Properties predicted by machine learning for real and hypothetical materials (not calculations):

ML-GGA-PBEsol run on CaY₃CuAu₃Be₄ (P6₃/mmc) finished: predicted bandgap = 0.0 eV
ML-r²SCAN run on Mn₂MgGa (P-43m) finished: predicted bandgap = 0.0 eV
ML-r²SCAN run on Y₄Zr₃Si₄Rh₂ (R-3m) finished: predicted bandgap = 0.0 eV
ML-r²SCAN run on HfTiN₃ (Cm) finished: predicted bandgap = 0.9 eV
ML-r²SCAN run on GeP4 (P21/c) finished: predicted bandgap = 0.0 eV
ML-r²SCAN run on LiNb₁₅AgBi₃ (P-42m) finished: predicted bandgap = 0.0 eV
ML-r²SCAN run on Y2AuGe3 (Pmm2) finished: predicted bandgap = 0.0 eV
ML-r²SCAN run on Ca₂Cu₃Zn₄ (Fmmm) finished: predicted bandgap = 0.0 eV
ML-r2SCAN+rVV10 run on Y₃O₃TeBr (P4/nmm) finished: predicted bandgap = 1.6 eV
ML-r2SCAN+rVV10 run on RaGa₂Br₆ (R3) finished: predicted bandgap = 3.5 eV
ML-r²SCAN run on MgPd2Zn (P4/mmm) finished: predicted bandgap = 0.0 eV
ML-r²SCAN run on Ca₃BiO₃Cl₃ (Pnma) finished: predicted bandgap = 4.6 eV